Within ML-r²SCAN with hybrid band edges, 4H-SiC with an amorphous Ca<sub>0.6</sub>B<sub>0.4</sub>O<sub>1.2</sub> overlayer (remark: a learned potential made the glass; this method failed a lab check) is found to have an electron barrier height of 0.56 eV. monolayer PtTe2 on In(101) was studied in ML-r²SCAN+rVV10, where its rigid work of separation equals 0.57 J/m2. a-Ge<sub>57</sub>Sb<sub>29</sub>Te<sub>14</sub> (at.%) was studied in ML-r²SCAN (remark: a learned potential made the glass), where its dielectric constant κ (static) equals 30.9. Li<sub>3</sub>NbSn<sub>2</sub>Bi<sub>2</sub>Se<sub>10</sub>(211) [P-1] (from the bulk band edges) was studied in ML-r²SCAN+rVV10, where its ionization potential equals 5.19 eV. CuNi<sub>3</sub>Au<sub>2</sub>F<sub>12</sub> [P-1] was studied in ML-HSE06, where its predicted E<sub>gap</sub> equals 2.03 eV. RbCr<sub>2</sub>Se<sub>3</sub> [Cmcm] was studied in ML-r²SCAN+rVV10, where its G-modulus equals 14.7 GPa. Within ML-r²SCAN and HSE06, TaNiP<sub>3</sub>RuO<sub>14</sub> [P1] is found to have an ε<sub>s</sub> of 13.8. Within ML-r²SCAN, SrFe<sub>3</sub>Si<sub>2</sub>Pd<sub>13</sub> [C2/m] is found to have a heat of formation of -0.38 eV per atom.